Estimates for ideal, clean interfaces

Pm-3m SrTiO3(100) on I41/a SrZnF4(001) / ML-predicted r2SCAN+rVV10 / W_sep 1.3 J/m^2